Approximate values: calculated results with some random noise added.

The approximate HSE06 number for the binding energy for neutral pair from neutral constituents (positive if bound) of the carbon–silicon complex (C_N–Si_B) in h-boron nitride is about 2.4 eV.
Method: approximate HSE06; property: binding energy for neutral pair from neutral constituents (positive if bound); structure: Si on Ge's site next to a vacancy of Ge in diamond-cubic Ge (Fd-3m); value: about -0.1 eV.
Result for the lanthanum–titanium complex (La_Zr–Ti_Hf) in HZO (No. 7, an ordered alloy), approximate HSE06 level, binding energy for neutral pair from neutral constituents (positive if bound): 0.08 eV.
As for the carbon–carbon complex (C_O–C_O) in monoclinic hafnia (remark: a level of C_O–C_O may be missing), the binding energy for neutral pair from neutral constituents (positive if bound) with approximate HSE06 comes out at about 5.3 eV.
Within the approximate HSE06 approximation, the binding energy for neutral pair from neutral constituents (positive if bound) for the arsenic–arsenic complex (As_Te–As_Te) in zinc-blende cadmium telluride (No. 216) (remark: the host may rearrange around As_Te–As_Te(0)) takes the value about 0.01 eV.
